Rough figures, taken from calculations and perturbed at random

zinc-blende GaAs [F-43m], B-on-Ga substitution adjacent to As occupying one Ga site by approximate HSE06 => fixed-charge binding energy (q = 0) -0.15 eV
zinc-blende SiC, Al_Si-H_i complex by approximate HSE06 => binding energy (Fermi level at mid-gap) 1.11 eV
monoclinic HfO2, N on O's site next to S on O's site by approximate HSE06 (remark: the host may rearrange around N_O–S_O(+3); a level of N_O–S_O may be missing) => binding energy of the +3 complex 2.28 eV
h-BN [P63/mmc], Al_B-C_N pair by approximate HSE06 => binding energy of the +1 complex 0.42 eV
monoclinic ZrO2, C_O substitutional defect next to one Ti atom in place of a host Zr atom by approximate HSE06 => binding energy for C_O(-2) + Ti_Zr(0) → C_O–Ti_Zr(-2) 0.36 eV
2H-MoS2 [P63/mmc], Ti in place of one Mo atom next to a S vacancy by approximate HSE06 => fixed-charge binding energy (q = -1) 0.07 eV
CaF2 [Fm-3m], interstitial Br diffusion, fluorite-type, charge -1 by approximate r2SCAN => long-range migration barrier (within the (1 1 1) plane) 0.82 eV
rock-salt MgO, nearest-neighbour configuration of one N atom in place of a host O atom and a vacancy left by a missing Mg atom by approximate HSE06 (remark: N_O–v_Mg(+3) can rearrange into a lower defect; N_O–v_Mg can rearrange into a lower defect) => pair binding energy (N_O(+3) + v_Mg(0) → N_O–v_Mg(+3)) 5.28 eV